Estimates, from a fitted model

The ML-estimated fundamental gap of Be2Ca4Sb2Si9H2O28 is 5.41 electronvolts.

The ML-estimated fundamental gap of Al0.94In0.06As is 2.09 electronvolts.

The ML-estimated fundamental gap of FeGa2.74Al0.26 is 0.34 electronvolts.

The ML-estimated fundamental gap of HfHg3Se2Br6 is 2.25 electronvolts.

The ML-estimated fundamental gap of RbGa3S5 is 3.43 electronvolts.

The ML-estimated fundamental gap of Ba1.29Sr1.71V2O8 is 3.72 electronvolts.

The ML-estimated fundamental gap of Ga2PtI8 is 1.74 electronvolts.

The ML-estimated fundamental gap of V4CdLa4O15 is 2.08 electronvolts.

The ML-estimated fundamental gap of Al7Sb3P4 is 2.03 electronvolts.

The ML-estimated fundamental gap of Ba3Gd2Sb4Te16 is 0.38 electronvolts.

The ML-estimated fundamental gap of In1.48Cu0.52Se2.1 is 1.21 electronvolts.

The ML-estimated fundamental gap of Na0.02Cu1.98GeZnS4 (space group No. 82) is 2.54 electronvolts.